Surrogate-model predictions

At the estimated r2SCAN+rVV10 level, tetragonal Hf₂Ge(101) on top of hexagonal Nb₃S₄(112̄0) shows a work of separation W_sep of 1.8 J/m^2.

At the estimated r2SCAN+rVV10 level, tetragonal ZnSiAs₂(100) on top of rhombohedral La₄Ti₃O₁₂(101̄4) shows a work of separation W_sep of 1.2 J/m^2.

According to estimated r2SCAN+rVV10, bcc V(100) on top of rhombohedral LaAlO₃(011̄2) (remark: this method failed a lab check: work of separation) has a work of separation W_sep of 1.7 J/m^2.

At the estimated r2SCAN+rVV10 level, tetragonal NbP(001) on top of tetragonal MnF₂(110) (remark: this method failed a lab check: work of separation) shows a work of separation W_sep of 2 J/m^2.

At the estimated r2SCAN+rVV10 level, orthorhombic HfSi₂(010) on top of cubic SrPd₂(100) shows a work of separation W_sep of 3 J/m^2.

At the estimated r2SCAN+rVV10 level, orthorhombic Rb₂Se₃(110) on top of enargite-type Cu₃PSe₄(010) shows a work of separation W_sep of 0.4 J/m^2.

At the estimated r2SCAN+rVV10 level, α-Pa(101) on top of tetragonal Mo₅Si₃(100) shows a work of separation W_sep of 4.2 J/m^2.

At the estimated r2SCAN+rVV10 level, cubic YH₂(111) on top of cubic Sr₃SnO(100) shows a work of separation W_sep of 1 J/m^2.

At the estimated r2SCAN+rVV10 level, hexagonal LaZn₅(0001) on top of orthorhombic LaGaO₃(110) (remark: this method failed a lab check: work of separation) shows a work of separation W_sep of 1.3 J/m^2.

According to estimated r2SCAN+rVV10, tetragonal Pb₂ZrTiO₆(110) [perovskite (100)] on top of zinc-blende ZnTe(110) has a work of separation W_sep of 0.5 J/m^2.

At the estimated r2SCAN+rVV10 level, Pm-3m NbRh3(100) on Fm-3m TaC(100) shows a work of separation W_sep of 3.6 J/m^2.

At the estimated r2SCAN+rVV10 level, Al(111) on TaN(001) (rock salt structure) (remark: this method has passed no lab check, and failed one on pairs that react) shows a work of separation W_sep of 2.1 J/m^2.

At the estimated r2SCAN+rVV10 level, rhombohedral Bi(0001) on top of cubic V₃Sb(111) shows a work of separation W_sep of 2 J/m^2.

According to estimated r2SCAN+rVV10, Pd(001) on Ta2C(0001) (anti-CdI2 structure) (remark: this method has passed no lab check, and failed one on pairs that react) has a work of separation W_sep of 5.9 J/m^2.

According to estimated r2SCAN+rVV10, Rh(001) on a Si-terminated 312 MAX-structured Ti₃SiC₂(0001) substrate (remark: this method has passed no lab check, and failed one on pairs that react) has a work of separation W_sep of 6.1 J/m^2.

According to estimated r2SCAN+rVV10, α2-Ti₃Al(0001) on top of cuprite Cu₂O(111) (remark: this method failed a lab check: work of separation) has a work of separation W_sep of 4.4 J/m^2.

According to estimated r2SCAN+rVV10, rhombohedral Ni₃Se₂(101̄1) on top of tetragonal Sn(110) has a work of separation W_sep of 1.2 J/m^2.

At the estimated r2SCAN+rVV10 level, C15 NdPt₂(100) on top of cubic SrPd₂(100) shows a work of separation W_sep of 3.4 J/m^2.

At the estimated r2SCAN+rVV10 level, Sr(111) on an orthorhombic perovskite-structured YAlO₃(001) substrate (remark: this method failed a lab check: a work of adhesion's change between two substrates) shows a work of separation W_sep of 1 J/m^2.

According to estimated r2SCAN+rVV10, Cmcm DyCl3(010) on P21/c LaTaO4(100) has a work of separation W_sep of 0.5 J/m^2.

At the estimated r2SCAN+rVV10 level, Pm-3m SrZrO3(110) on R-3m CuRhO2(01-12) shows a work of separation W_sep of 1.9 J/m^2.

At the estimated r2SCAN+rVV10 level, Cmcm LaRh(010) on P-3m1 Nd2O3(0001) (remark: this method failed a lab check: work of separation) shows a work of separation W_sep of 0.9 J/m^2.

At the estimated r2SCAN+rVV10 level, Pm-3m Ti3AlC(110) on P4/mbm V3B2(201) shows a work of separation W_sep of 4.8 J/m^2.

At the estimated r2SCAN+rVV10 level, bcc V(100) on top of orthorhombic V₃B₄(001) shows a work of separation W_sep of 7 J/m^2.